Predictions of a model fitted to DFT (not first-principles results).

[ML-r²SCAN+rVV10] monoclinic Sr6Ca9Pd3Rh in P2_1: reflection dip wavelength λ_dip = 429 nm
[ML-DFT (r2SCAN)] orthorhombic ZrTa2C3 in Immm: reflection dip wavelength λ_dip = 472 nm